A fitted model's guesses for real and hypothetical materials

ML-r2SCAN+U run on PbBNpO6 (No. 163) finished: hole effective mass = 2.36 m0